Q: What does ML-hybrid DFT (HSE06) give for a (0001)-oriented surface of CaBe8N6 (R-3) (from the bulk band edges)?
A: The EA is 0.15 eV.

Q: What does ML-r²SCAN shifted to the HSE06 gap give for AgCuAl2Se4 (I-42m)?
A: The E_onset (direct absorption, α = 1/μm) is 1.83 eV.